- Ti9Fe2Ru18C8 in P21/m: ML-r2SCAN meta-GGA ħω_p 1.95 eV
- Ba1 O3 Zr1 in Pnma, orthorhombic, V(O) migration, ion charge: -2, path: the easiest: ML-HSE06 on a learned potential's paths activation energy for migration 0.57 eV